Estimated by a model fitted to DFT

Crystal & Theory & Work of interfacial separation [J/m^2] \\
\hline
TaB(010) [Cmcm]/NiGe(101) [Pnma] interface & ML-predicted r2SCAN+rVV10 & 4.33 \\
Nd(0001) [P6$_{3}$/mmc]/LaCd(111) [Pm$\bar{3}$m] interface & ML-predicted r2SCAN+rVV10 & 1.74 \\
PbTiO$_{3}$(100) [P4mm]/Ca$_{2}$PI(10$\bar{1}$4) [R$\bar{3}$m] interface & ML-predicted r2SCAN+rVV10 & 1.03 \\
ScPt(111) [Pm$\bar{3}$m]/Pt$_{3}$Te$_{4}$(0001) [R$\bar{3}$m] interface & ML-predicted r2SCAN+rVV10 & 1.6 \\